None of the values below was calculated or measured; each is a machine-learned estimate of what the named method would yield. Some random noise has been added.

With the surrogate r2SCAN functional, the impurity-modified work of separation for Fe(110) in contact with Pt-ended delafossite-type PtCoO2(0001) across an interface containing 4.4 atoms of F per square nanometre (remark: not checked against measurements) works out to about 2.9 J/m².
Going by surrogate r2SCAN, the segregation energy for NiSi on SiGe(110) with the Pt_i defect at the interface (remark: an idealized interface) should be -2.70 eV.
Entry for CuAu(101) on calcium hexaboride-type YB6(111) with 4.3 atoms of H per square nanometre where the two meet (remark: this method has passed no lab check, and failed one on pairs that react): surrogate r2SCAN+rVV10 relaxed separation work = 1.80 J/m2.
In the case of the As-on-Ge substitution immediately neighbouring Cr at a site normally held by Si in SiGe, ordered as zinc blende (the real alloy is random), the pair binding energy (neutral charge states, negative if unbound) from surrogate HSE06 is about 1.79 eV.
